Machine-learning estimates, not calculations

crystal  method  remark  work of separation [J/m²]
cubic GaSb (100)/orthorhombic LaOS (201)  ML-predicted r2SCAN+rVV10  -  1
Fm-3m Al(111) on R32 Ni3Se2(10-11)  ML-predicted r2SCAN+rVV10  -  1.5
cubic TaIr3 (110)/cubic LaZn (110)  ML-predicted r2SCAN+rVV10  -  4.5
rhombohedral MoB2 (10-11)/hexagonal Nb2GaC (10-10)  ML-predicted r2SCAN+rVV10  -  3.1
monoclinic NbSb2 (20-1)/B2 TiRe (110)  ML-predicted r2SCAN+rVV10  -  3.2
I-42m Cu2ZnGeSe4(001) on C2/m Al2O3(100)  ML-predicted r2SCAN+rVV10  -  0.4
interface between Ca (111) and Sc-terminated ScB2 (11−21)  ML-predicted r2SCAN+rVV10  this method has passed no lab check, and failed one on pairs that react  1.4
α-Pt2Si (101)/hexagonal Ti5Si3 (10-11)  ML-predicted r2SCAN+rVV10  -  3.7